Formula, Symmetry, Method, Remark, Result
Hf₉N₁₀, No. 10, ML-DFT-r2SCAN, -, universal anisotropy 0.11
Sb(0001)/B-terminated CuAl2-structured Mo₂B(001), -, ML-r2SCAN+rVV10, this method failed a lab check, "min(W_sep, 2γ_metal) 0.6 J/m^2"